Estimates for ideal, clean interfaces

{"compound": "hexagonal TaSi2(0001) on cubic BaSnO3(100)", "method": "ML-estimated r²SCAN+rVV10", "remark": "this method failed a lab check: work of separation", "work of separation [J/m²]": 2.1}
{"compound": "tetragonal MoSi2(001) on cubic ThN(100)", "method": "ML-estimated r²SCAN+rVV10", "work of separation [J/m²]": 2.5}
{"compound": "cubic SrTl(111) on cubic YZn(111)", "method": "ML-estimated r²SCAN+rVV10", "work of separation [J/m²]": 1.8}
{"compound": "cubic SrTiO3(100) on cubic Rb2S(110)", "method": "ML-estimated r²SCAN+rVV10", "work of separation [J/m²]": 0.9}
{"compound": "cubic MgPd(111) on tetragonal CuAl2(101)", "method": "ML-estimated r²SCAN+rVV10", "work of separation [J/m²]": 3}
{"compound": "P63/mmc Ti3Al(0001) on P-3m1 TiTe2(0001)", "method": "ML-estimated r²SCAN+rVV10", "work of separation [J/m²]": 1.7}
{"compound": "P-3m1 Ba3MgNb2O9(01-11) on Pm-3m Mg3NF3(100)", "method": "ML-estimated r²SCAN+rVV10", "work of separation [J/m²]": 2.9}
{"compound": "Fm-3m K2Te(111) on Pnma LaGaO3(110)", "method": "ML-estimated r²SCAN+rVV10", "work of separation [J/m²]": 0.7}
{"compound": "orthorhombic FeAl3Si2(100) on hexagonal AlB2(10-12)", "method": "ML-estimated r²SCAN+rVV10", "work of separation [J/m²]": 2.3}
{"compound": "tetragonal LuPO4(110) on hexagonal AgCoO2(0001)", "method": "ML-estimated r²SCAN+rVV10", "work of separation [J/m²]": 0.7}
{"compound": "monoclinic Pt5Se4(001) on rhombohedral KPrTe2(10-14)", "method": "ML-estimated r²SCAN+rVV10", "remark": "this method failed a lab check: work of separation", "work of separation [J/m²]": 0.8}
{"compound": "fcc Rh(100) on orthorhombic ZnGeN2(010)", "method": "ML-estimated r²SCAN+rVV10", "remark": "this method failed a lab check: work of separation", "work of separation [J/m²]": 3.1}
{"compound": "fcc Pb(111) on cubic FeRh(110)", "method": "ML-estimated r²SCAN+rVV10", "work of separation [J/m²]": 2.2}
{"compound": "fcc Al(111) on cubic LaMg(111)", "method": "ML-estimated r²SCAN+rVV10", "work of separation [J/m²]": 2}
{"compound": "P43212 Y2Ge2O7(001) on P42/ncm AuBr(001)", "method": "ML-estimated r²SCAN+rVV10", "work of separation [J/m²]": 0.3}
{"compound": "tetragonal NbAs(001) on cubic SrCl2(111)", "method": "ML-estimated r²SCAN+rVV10", "remark": "this method failed a lab check: work of separation", "work of separation [J/m²]": 0.7}
{"compound": "C2/m TaSb2(20-1) on P21/m HfSe3(001)", "method": "ML-estimated r²SCAN+rVV10", "remark": "this method failed a lab check: work of separation", "work of separation [J/m²]": 0.4}
{"compound": "fcc Au(100) on bcc Li(110)", "method": "ML-estimated r²SCAN+rVV10", "work of separation [J/m²]": 3}
{"compound": "B27-TiB(101) on MAX-phase Ti2AlN(0001)", "method": "ML-estimated r²SCAN+rVV10", "work of separation [J/m²]": 4.8}
{"compound": "CsCl-type HoHg(110) on cubic GeTe(110)", "method": "ML-estimated r²SCAN+rVV10", "remark": "this method failed a lab check: work of separation", "work of separation [J/m²]": 1.6}
{"compound": "cubic YNiBi(110) on tetragonal HfO2(101)", "method": "ML-estimated r²SCAN+rVV10", "work of separation [J/m²]": 1.4}
{"compound": "C15 MgCu2(100) on 4H-CdBr2(0001)", "method": "ML-estimated r²SCAN+rVV10", "remark": "this method failed a lab check: work of separation", "work of separation [J/m²]": 0.3}
{"compound": "P4/mbm YB4(001) on Fm-3m Al(100)", "method": "ML-estimated r²SCAN+rVV10", "work of separation [J/m²]": 2.5}
{"compound": "tetragonal Ti2N(110) on tetragonal YSi2(101)", "method": "ML-estimated r²SCAN+rVV10", "work of separation [J/m²]": 3.8}